Estimates, from a fitted model

# ML-estimated mean atomic volume [Å³]; ML-estimated characteristic Debye temperature [K]; ML-estimated melting point T_m [K]; ML-estimated formation energy [eV/atom]; ML-estimated thermal conductivity [W/(m K)]
Y3AlB7: 12.12 714 2425 -0.66 27
KTl(SO4)2: 13.95 261 848 -1.53 1.9
Cd<sub>0.28</sub>Ca<sub>0.72</sub>O: 13.56 522 2298 -2.75 6.6
CdH<sub>6</sub>F<sub>2</sub>SNCl: 12.12 254 550 -0.98 0.9
Nd<sub>0.97</sub>MnAsO<sub>0.97</sub>F<sub>0.03</sub>: 18.32 288 1784 -2.05 4.8
Ca<sub>3</sub>Fe<sub>2</sub>H<sub>6</sub>SO<sub>8</sub>F<sub>8</sub>: 10.87 409 821 -2.28 2.0
Mn<sub>2</sub>Cr<sub>0.5</sub>Fe<sub>0.5</sub>Pb<sub>2</sub>O<sub>9</sub>: 13.23 300 1190 -1.65 1.7
RbO<sub>6</sub>N<sub>8</sub>F<sub>4</sub>: 14.19 202 329 -0.41 1.3
Tl<sub>2</sub>PtC<sub>4</sub>As<sub>4</sub>: 22.2 175 890 0.42 3.3
TeAsH<sub>15</sub>C<sub>6</sub>I<sub>2</sub>: 13.41 186 420 -0.07 1.6
TmAl<sub>7</sub>Cu<sub>3</sub>: 15.74 463 1313 -0.33 38
EuZnCl<sub>5</sub>: 25.5 195 730 -1.98 1.2
C12Cl2O12Os3: 17.95 216 717 -0.68 4.6
Tb5C2Cl9: 23.9 230 1166 -2.16 1.3
Tl<sub>2</sub>In<sub>3</sub>AgSe<sub>6</sub>: 27.9 150 917 -0.53 0.40
Nb<sub>7</sub>Se<sub>24</sub>I<sub>10</sub>: 28.7 156 866 -0.52 1.2